Surrogate-model predictions for real and hypothetical materials (not first-principles results)

Task: estimate the ML-DFT (r2SCAN) result for ScNbRh4Ge2 (space group P4/mmm).
Answer: interband ε2 averaged over 800–2500 nm 25

Task: estimate the ML-DFT (r2SCAN) result for MgZrGa2B2Ir4 (space group Cm).
Answer: interband ε2 averaged over 800–2500 nm 20

Q: What does ML-DFT (r2SCAN) give for BrNi2Zn (space group P4/mmm)?
A: The interband ε2 averaged over 800–2500 nm is 21.

Q: What does ML-DFT (r2SCAN) give for Tm3Al2Si4 (space group C2/m)?
A: The interband ε2 averaged over 800–2500 nm is 35.

Task: estimate the ML-DFT (r2SCAN) result for MnCuAgZn (space group F-43m).
Answer: interband ε2 averaged over 800–2500 nm 17

Task: estimate the ML-DFT (r2SCAN) result for TiIr4In3 (space group P4/mmm).
Answer: interband ε2 averaged over 800–2500 nm 26

Q: What does ML-DFT (r2SCAN) give for CaSc2Ni (space group Cmcm)?
A: The interband ε2 averaged over 800–2500 nm is 33.

Task: estimate the ML-r2SCAN+rVV10 result for GaBi3 (space group R-3m).
Answer: interband ε2 averaged over 800–2500 nm 76